A fitted model's guesses for known or invented materials:

Calculations on C2H11Cl2O4Se (P2_1/c, no. 14) with ML-r²SCAN+rVV10 shifted to the HSE06 gap yield an index of refraction n for 589 nm light of 1.69.

Calculations on Si6Ag2SnH12C15N20 (P-1, no. 2) with ML-r²SCAN+rVV10 shifted to the HSE06 gap yield an index of refraction n for 589 nm light of 1.81.

Calculations on MgThSe3 (Cmc2_1, no. 36) with ML-r²SCAN+rVV10 shifted to the HSE06 gap yield an index of refraction n for 589 nm light of 2.84.

With ML-r²SCAN+rVV10 shifted to the HSE06 gap, we obtain for Cs2K2Cu2MoS6 (P2_12_12_1, no. 19) an index of refraction n for 589 nm light of 2.49.

Calculations on TaClS (P6_3mc, no. 186) with ML-r²SCAN+rVV10 shifted to the HSE06 gap yield an index of refraction n for 589 nm light of 3.65.

With ML-r²SCAN shifted to the HSE06 gap, we obtain for Ba7Ti7F34 (C2/m) an index of refraction n for 589 nm light of 1.60.

With ML-r²SCAN shifted to the HSE06 gap, we obtain for Ag2Ti4O9 (C2/m, no. 12) an index of refraction n for 589 nm light of 2.28.

With ML-r²SCAN+rVV10 shifted to the HSE06 gap, we obtain for C36H30N4 (P-1, no. 2) an index of refraction n for 589 nm light of 2.10.

Calculations on K9Hf2As2Pb2AuS8 (R3m, no. 160) with ML-r²SCAN shifted to the HSE06 gap with spin–orbit coupling yield an index of refraction n for 589 nm light of 2.72.

With ML-r²SCAN+U shifted to the HSE06 gap, we obtain for Sm2(HoO4)(OH) (Pnnm) an index of refraction n for 589 nm light of 1.95.

With ML-r²SCAN+rVV10 shifted to the HSE06 gap, we obtain for CsAuS2 (P4/mbm, no. 127) an index of refraction n for 589 nm light of 2.66.

With ML-r²SCAN+rVV10 shifted to the HSE06 gap, we obtain for GaBSbAsS8 (P-1, no. 2) an index of refraction n for 589 nm light of 2.73.

Calculations on InSnF5 (Immm, no. 71) with ML-r²SCAN shifted to the HSE06 gap yield an index of refraction n for 589 nm light of 1.62.

Calculations on SrMn2O5 (Pbam, no. 55) with ML-r²SCAN shifted to the HSE06 gap yield an index of refraction n for 589 nm light of 2.41.

Calculations on Y2AlF9 (P-3m1) with ML-r²SCAN shifted to the HSE06 gap yield an index of refraction n for 589 nm light of 1.37.

With ML-r²SCAN+rVV10 shifted to the HSE06 gap, we obtain for NaLaTe2 (R-3m, no. 166) an index of refraction n for 589 nm light of 2.87.

With ML-r²SCAN+rVV10 shifted to the HSE06 gap, we obtain for K2MgZnP2 (Cmc2_1, no. 36) an index of refraction n for 589 nm light of 2.84.

Calculations on Rb2Na6TlRe3F18 (P1, no. 1) with ML-r²SCAN+rVV10 shifted to the HSE06 gap yield an index of refraction n for 589 nm light of 1.58.

With ML-r²SCAN+U shifted to the HSE06 gap, we obtain for RaSrNb2Si8O20 (P4/ncc) an index of refraction n for 589 nm light of 1.72.

Calculations on Ra2CdO2Br2 (Cm, no. 8) with ML-r²SCAN+rVV10 shifted to the HSE06 gap yield an index of refraction n for 589 nm light of 1.95.

With ML-r²SCAN shifted to the HSE06 gap, we obtain for Cu2GeTeS2 (Imm2, no. 44) an index of refraction n for 589 nm light of 3.56.

With ML-r²SCAN shifted to the HSE06 gap, we obtain for LuFeO3 (R-3c, no. 167) an index of refraction n for 589 nm light of 2.27.

With ML-r²SCAN shifted to the HSE06 gap, we obtain for LiAl4O5(OH)3 (R3m, no. 160) an index of refraction n for 589 nm light of 1.66.

With ML-r²SCAN+rVV10 shifted to the HSE06 gap, we obtain for Cs3Sb2I6Cl3 (P1, no. 1) an index of refraction n for 589 nm light of 2.55.

With ML-r²SCAN shifted to the HSE06 gap with spin–orbit coupling, we obtain for K6NaLi3Tl2Ag4Se8 (C2/m, no. 12) an index of refraction n for 589 nm light of 2.77.

Calculations on NaAc4AuO8 (Cmmm) with ML-r²SCAN shifted to the HSE06 gap yield an index of refraction n for 589 nm light of 2.05.

With ML-r²SCAN shifted to the HSE06 gap, we obtain for Ba3PuRe2N8 (P-3m1) an index of refraction n for 589 nm light of 2.90.

With an ML model of an independent-particle absorption spectrum (r²SCAN, shifted to HSE06's gap), we obtain for RhGeS (C2, no. 5) an index of refraction n for 589 nm light of 4.69.

Calculations on CuMgAuC4 (Imma, no. 74) with ML-r²SCAN shifted to the HSE06 gap yield an index of refraction n for 589 nm light of 2.92.

Calculations on Ca2ScPaSe6 (P21/c) with ML-r²SCAN shifted to the HSE06 gap yield an index of refraction n for 589 nm light of 2.95.

With ML-r²SCAN+rVV10 shifted to the HSE06 gap, we obtain for C12H11ClO4Se (P-1, no. 2) an index of refraction n for 589 nm light of 1.88.

Calculations on CsKLi4V2O8 (C2/c, no. 15) with ML-r²SCAN shifted to the HSE06 gap yield an index of refraction n for 589 nm light of 1.82.